Surrogate-model predictions

* bixbyite In2O3 (Ia-3), Be on In's site next to Te on O's site: surrogate DFT-HSE06 (remark: shallow levels aren't counted) charge-state transition level (+/−) under the CBM 0.63 eV
* α-Al2O3 (R-3c), Y on Al's site next to interstitial Na: estimated DFT-HSE06 (remark: shallow levels aren't counted) charge-state transition level (+/−) under the CBM 0.8 eV
* monoclinic HfO2 (P2_1/c, monoclinic), Mo_Hf-Sr_Hf pair: ML-predicted DFT-HSE06 (remark: shallow levels aren't counted) charge-state transition level (−/2−) under the CBM 1.94 eV
* Si-I, complex formed by interstitial C and interstitial vanadium: surrogate DFT-HSE06 (remark: shallow levels aren't counted) charge-state transition level (0/−) under the CBM 0.08 eV